Rough figures, taken from calculations and perturbed at random

## C-type Y2O3, Ca on Y's site next to N on O's site
approximate HSE06 results
energy of the +3/+2 transition below the conduction band bottom: 4.51 eV

## β-Ga2O3, single Zr atom replacing Ga immediately neighbouring one Ge atom in place of a host Ga atom
approximate HSE06 results
remark: at or just beyond a band edge in HSE06
transition level below conduction band (+2/0): -0.58 eV

## C (space group Fd-3m), N on C's site next to O on C's site
approximate HSE06 results
transition level below conduction band (+1/0): 3.07 eV

## β-Si3N4, Ge_Si-Si_N pair
approximate HSE06 results
remark: Ge_Si–Si_N(+1) can rearrange into a lower defect; the host may rearrange around Ge_Si–Si_N(+1); Ge_Si–Si_N can rearrange into a lower defect
transition level below conduction band (+1/-1): 3.73 eV

## wurtzite AlN (space group P63mc), Ca on the Al sublattice in the first coordination shell of Ca on the Al sublattice
approximate HSE06 results
transition level below conduction band (+1/0): 5.12 eV

## anatase TiO2, N on the O sublattice adjacent to one Y atom in place of a host Ti atom
approximate HSE06 results
remark: N_O–Y_Ti(+6) may not be converged; N_O–Y_Ti(+4) has rearranged away from the named sites; N_O–Y_Ti(+4) may not be converged; the host may rearrange around N_O–Y_Ti(+4); the host may rearrange around N_O–Y_Ti(+6)
+6/+4 level below the conduction band minimum: 2.57 eV

## Hf0.5Zr0.5O2 in hafnia's polar orthorhombic form, with Hf and Zr in alternate (001) planes, complex of N replacing an O atom and a vacancy on the O site
approximate HSE06 results
remark: N_O–v_O(+5) may not be converged; a level of N_O–v_O may be missing
charge transition level (+5/+3) below the conduction band minimum: 4.65 eV

## diamond cubic Si (space group Fd-3m), one Au atom in place of a host Si atom and interstitial Fe side by side
approximate HSE06 results
remark: at or just beyond a band edge in HSE06
CBM-referenced depth of ε(-1/-2): -0.09 eV

## monoclinic HfO2, Nb on Hf's site next to Si on Hf's site
approximate HSE06 results
distance of the -1/-2 level below the conduction band: 0.84 eV